Surrogate-model predictions

We ran ML-predicted HSE06 on a Na atom occupying an In lattice site neighboring interstitial F (Na_In–F_i) in bixbyite indium(III) oxide (remark: shallow levels aren't counted) and found that its (1-/2-) defect level above the top of the valence band is 1.35 eV.

When a B atom occupying a Si lattice site neighboring a Ni atom occupying a C lattice site (B_Si–Ni_C) in 4H-silicon carbide (space group No. 186) is calculated with ML-estimated HSE06, the complex binding energy (EF = Ev + Eg/2, energy released on pairing) is 1.68 eV.

When an In atom occupying an Al lattice site neighboring the Al vacancy (In_Al–V_Al) in aluminum nitride is calculated with ML-estimated HSE06 (remark: shallow levels aren't counted), the (0/1-) defect level above the top of the valence band is 1.93 eV.

When Lu on Al's site next to Re on Al's site in α-Al2O3 (space group R-3c) is calculated with ML-estimated HSE06 (remark: shallow levels aren't counted), the (2+/1+) defect level above the top of the valence band is 2.93 eV.

We ran ML-predicted HSE06 on Sb at a substitutional site neighboring interstitial vanadium in silicon (remark: shallow levels aren't counted) and found that its (2+/1+) defect level above the top of the valence band is 0.63 eV.

When a C atom occupying a B lattice site neighboring a F atom occupying a N lattice site (C_B–F_N) in hexagonal boron nitride is calculated with surrogate HSE06 (remark: shallow levels aren't counted), the (3+/2+) defect level above the top of the valence band is 0.72 eV.

When a B atom occupying a W lattice site neighboring a La atom occupying a W lattice site (B_W–La_W) in 2H-tungsten diselenide (space group No. 194) is calculated with ML-predicted HSE06, the complex binding energy (neutral defects, energy released on pairing) is 1.64 eV.

We ran surrogate HSE06 on Na on Hf's site next to Ta on Hf's site in monoclinic HfO2 (space group P21/c) (remark: shallow levels aren't counted) and found that its (0/2-) defect level above the top of the valence band is 1.39 eV.

When a Si atom occupying an O lattice site neighboring interstitial Li (Si_O–Li_i) in monoclinic zirconium dioxide (space group No. 14) is calculated with estimated HSE06, the complex binding energy ((Si_O–Li_i)¹⁺ formed from Si_O⁰ + Li_i¹⁺, energy released on pairing) is 0.44 eV.

When Ge on Ga's site next to Zr on Ga's site in wurtzite GaN (space group P63mc) is calculated with estimated HSE06, the complex binding energy ((Ge_Ga–Zr_Ga)¹⁺ formed from Ge_Ga¹⁺ + Zr_Ga¹⁺ + e⁻, energy released on pairing) is -0.38 eV.

We ran ML-predicted HSE06 on a Fe atom occupying a Si lattice site neighboring the Si vacancy (Fe_Si–V_Si) in alpha-quartz silica (remark: shallow levels aren't counted) and found that its (1-/2-) defect level above the top of the valence band is 4.2 eV.

We ran ML-predicted HSE06 on a P atom occupying a Si lattice site neighboring a Se atom occupying an O lattice site (P_Si–Se_O) in sinoite (disilicon dinitride oxide) and found that its complex binding energy ((P_Si–Se_O)¹⁺ formed from P_Si¹⁺ + Se_O⁰, energy released on pairing) is 0.51 eV.

We ran estimated HSE06 on Ru at a substitutional site neighboring the Ge self-interstitial (Ru_Ge–Ge_i) in germanium and found that its complex binding energy (neutral defects, energy released on pairing) is 1.66 eV.

When a P atom occupying an As lattice site neighboring a Re atom occupying a Ga lattice site (P_As–Re_Ga) in CuAu-I ordered In0.5Ga0.5As (space group No. 115) (alloy with ordered site occupancy) is calculated with ML-estimated HSE06 (remark: shallow levels aren't counted), the (2+/1+) defect level above the top of the valence band is 0.08 eV.

When S interstitial migration in diamond-cubic carbon (singly positive) is calculated with estimated r2SCAN, the migration barrier is 2.52 eV.

We ran estimated HSE06 on a Be atom occupying a Mg lattice site neighboring a Ga atom occupying a Mg lattice site (Be_Mg–Ga_Mg) in magnesium oxide and found that its complex binding energy ((Be_Mg–Ga_Mg)¹⁻ formed from Be_Mg⁰ + Ga_Mg¹⁻, energy released on pairing) is 0.85 eV.

We ran surrogate r2SCAN on Cr migration by the interstitial mechanism in CdTe (space group F-43m) (zinc-blende, charge +3) and found that its migration barrier is 0.94 eV.

We ran ML-HSE06 on a Fe atom occupying a Ga lattice site neighboring a Fe atom occupying a Ga lattice site (Fe_Ga–Fe_Ga) in gallium arsenide (remark: shallow levels aren't counted) and found that its (1-/2-) defect level above the top of the valence band is 0.87 eV.

We ran ML-HSE06 on W on Zr's site next to interstitial Co in HfZrO4 (space group Pc) (an ordered alloy) (remark: shallow levels aren't counted) and found that its (1-/2-) defect level above the top of the valence band is 4.83 eV.

When a Fe atom occupying a Zn lattice site neighboring a N atom occupying an O lattice site (Fe_Zn–N_O) in zinc oxide is calculated with ML-estimated HSE06, the complex binding energy (EF = Ev + Eg/2, energy released on pairing) is 1 eV.